Formula; Functional; Minimum interfacial distance [Å]
P42/mnm CoGa3(100) on I-42d CuBSe2(101), fit 2; ML-r²SCAN+rVV10; 2.27
monoclinic Ga2O3(100) on a cubic La2O3(110) substrate; ML-r²SCAN+rVV10; 1.88
face-centered cubic Pb(100) on a tetragonal Sr3Ti2O7(001) substrate; ML-r²SCAN+rVV10; 2.49
cubic BN(110) on a tetragonal SnO2(100) substrate; ML-r²SCAN+rVV10; 1.44
I41/amd TiO2(101) on Fm-3m SrO(100); ML-r²SCAN+rVV10; 2.16
trigonal Sb2Te(0001) on a tetragonal Ca3BN3(110) substrate; ML-r²SCAN+rVV10; 2.61
cubic CuI(110) on a tetragonal SrO2(001) substrate; ML-r²SCAN+rVV10; 2.36
orthorhombic NdRhO3(100) on a hexagonal MgTe(11-20) substrate; ML-r²SCAN+rVV10; 1.92
tetragonal LuPO4(110) on a high-temperature BaGeO3(001) substrate; ML-r²SCAN+rVV10; 2.13
FeSi-type PdGa(110) on an YLuO3(001) (Pnma) substrate, coincidence cell 4; ML-r²SCAN+rVV10; 1.86
tetragonal NaMgAs(101) on a cubic BAs(110) substrate; ML-r²SCAN+rVV10; 2.49
monoclinic LaTaO4(001) on an orthorhombic InI(010) substrate; ML-r²SCAN+rVV10; 2.33
tetragonal GeO2(110) on a zircon-type ZrSiO4(110) substrate; ML-r²SCAN+rVV10; 1.92
orthorhombic SiS2(100) on a rhombohedral LaAlO3(10-14) substrate; ML-r²SCAN+rVV10; 2.90
Cmc21 Ca3Ti2O7(110) on C2/c Nb2O5(100); ML-r²SCAN+rVV10; 1.96
hexagonal YCu5(10-10) on a rhombohedral GeSb2Te4(0001) substrate; ML-r²SCAN+rVV10; 2.56
half-Heusler TaRuSb(110) on a rhombohedral RbLuS2(0001) substrate; ML-r²SCAN+rVV10; 3.60
P63/mmc K3Bi(0001) on I41/amd GdVO4(100); ML-r²SCAN+rVV10; 2.61
P63/mmc WSe2(0001) on C2/c CaGa4O7(110); ML-r²SCAN+rVV10; 2.77
α-W(110) on a D03 Fe3Si(110) substrate; ML-r²SCAN+rVV10; 2.52
Fm-3m K2PtCl6(111) on R-3m RbErO2(10-14); ML-r²SCAN+rVV10; 2.88
face-centered cubic Pt(100) on an orthorhombic Sr3As4(010) substrate; ML-r²SCAN+rVV10; 2.40
face-centered cubic Au(110) on an orthorhombic Cu2GeTe3(010) substrate; ML-r²SCAN+rVV10; 2.58
zircon-type NbBO4(110) on a tetragonal SrWO4(001) substrate; ML-r²SCAN+rVV10; 2.06